Values estimated by a neural network (not first-principles results)

ML-HSE06 run on Bi4O4TeSe (P2/m) finished: ΔEf = -0.83 eV atom⁻¹
ML-HSE06 run on AlAsTe (R-3m) finished: ΔEf = -0.36 eV atom⁻¹